Estimates for ideal, clean interfaces

NbGa3(001) [I4/mmm]/tantalum pentoxide (110) [C2/c] interface by ML-r²SCAN+rVV10 (remark: this method failed a lab check: work of separation) → separation work 1.18 J m-2
Fm-3m TiC(100) on P2/c LuTaO4(11-1) by ML-r²SCAN+rVV10 (remark: this method failed a lab check: work of separation) → separation work 1.07 J m-2
Sc3InN(110) [Pm-3m]/zinc monoarsenide (010) [Pbca] interface by ML-r²SCAN+rVV10 (remark: this method failed a lab check: work of separation) → separation work 2.23 J m-2
trinickel diselenide (10-11) [R32]/tantalum nitride (11-20) [P-62m] interface by ML-r²SCAN+rVV10 → separation work 1.04 J m-2
niobium monoboride (010) [Cmcm]/dimolybdenum carbide (111) [Pbcn] interface by ML-r²SCAN+rVV10 → separation work 4.85 J m-2
ErMg(111) [Pm-3m]/titanium aluminum carbide 312 (0001) [P63/mmc] interface by ML-r²SCAN+rVV10 → separation work 3.34 J m-2
Ba5Ta4O15(0001) [P-3m1]/beryllium sulfide (111)B [F-43m] interface by ML-r²SCAN+rVV10 → separation work 1.17 J m-2
MnPd(101) [P4/mmm]/PrPt2(110) [Fd-3m] interface by ML-r²SCAN+rVV10 → separation work 3.42 J m-2
titanium monoxide (20-1) [C2/m]/technetium(10-10) [P63/mmc] interface by ML-r²SCAN+rVV10 → separation work 3.35 J m-2
titanium monosilicide (001) [Pnma]/discandium carbide (0001) [P-3m1] interface by ML-r²SCAN+rVV10 → separation work 2.47 J m-2
yttrium oxyfluoride (0001) [R-3m]/tellurium(10-10) [P3121] interface by ML-r²SCAN+rVV10 → separation work 0.23 J m-2
hafnium dihydride (101) [I4/mmm]/zinc germanium phosphide (100) [I-42d] interface by ML-r²SCAN+rVV10 (remark: this method failed a lab check: work of separation) → separation work 1.73 J m-2
Bi3Se4(0001) [R-3m]/Nb3Te(100) [Pm-3n] interface by ML-r²SCAN+rVV10 → separation work 2.61 J m-2
titanium carbide (100) [Fm-3m]/calcium selenide (100) [Fm-3m] interface by ML-r²SCAN+rVV10 (remark: this method failed a lab check: work of separation) → separation work 0.57 J m-2
I4/mcm Nb5Si3(100) on Pm-3m LiTl(110) by ML-r²SCAN+rVV10 → separation work 2.22 J m-2
Fd-3m LaRu2(100) on Pm-3m ZrRu(110) by ML-r²SCAN+rVV10 → separation work 3.63 J m-2
CoAl(110) on Ni2Si(100) (Co2Si structure) by ML-r²SCAN+rVV10 (remark: this method has passed no lab check, and failed one on pairs that react) → ideal work of separation (W_sep) 3.78 J m-2
lithium chloride (100) [Fm-3m]/strontium peroxide (001) [I4/mmm] interface by ML-r²SCAN+rVV10 → separation work 0.68 J m-2
Ni3Sn4(20-1) [C2/m]/yttrium tantalate (001) [P2/c] interface by ML-r²SCAN+rVV10 (remark: this method failed a lab check: work of separation) → separation work 0.66 J m-2
CuBSe2(101) [I-42d]/lanthanum aluminate (110) [Pm-3m] interface by ML-r²SCAN+rVV10 → separation work 1 J m-2
Ta5N6(0001) [P63/mcm]/aluminum arsenate (0001) [P3121] interface by ML-r²SCAN+rVV10 (remark: this method failed a lab check: work of separation) → separation work 4.2 J m-2
P4/mmm K2PdCl4(100) on F-43m ZnSe(111)A by ML-r²SCAN+rVV10 → separation work 0.26 J m-2
RbLaSe2(0001) [R-3m]/tin dioxide (101) [P42/mnm] interface by ML-r²SCAN+rVV10 → separation work 0.4 J m-2
Mo3Ge(100) [Pm-3n]/MgCu2(100) [Fd-3m] interface by ML-r²SCAN+rVV10 → separation work 3.66 J m-2
silver(111) [Fm-3m]/copper germanium telluride (010) [Imm2] interface by ML-r²SCAN+rVV10 → separation work 0.9 J m-2
indium antimonide (100) [F-43m]/molybdenum disulfide (0001) [R3m] interface by ML-r²SCAN+rVV10 → separation work 0.27 J m-2
magnesium(0001) [P63/mmc]/beryllium telluride (111)B [F-43m] interface by ML-r²SCAN+rVV10 (remark: this method failed a lab check: work of separation) → separation work 0.58 J m-2
interface between ruthenium aluminide (110) and lanthanum oxyorthosilicate (−101) by ML-r²SCAN+rVV10 (remark: this method failed a lab check: a work of adhesion's change between two substrates) → ideal work of separation (W_sep) 1.21 J m-2
Fm-3m LaN(100) on P4/nmm NdOCl(001) by ML-r²SCAN+rVV10 → separation work 0.44 J m-2
tungsten carbide (11-20) [P-6m2]/aluminum arsenate (01-12) [P3121] interface by ML-r²SCAN+rVV10 (remark: this method failed a lab check: work of separation) → separation work 2.27 J m-2
tin(100) [I41/amd]/cadmium selenide (0001)A [P63mc] interface by ML-r²SCAN+rVV10 (remark: this method failed a lab check: work of separation) → separation work 0.89 J m-2
P-3m1 Ta2C(01-11) on P21/c Pb2O3(100) by ML-r²SCAN+rVV10 (remark: this method failed a lab check: work of separation) → separation work 3.49 J m-2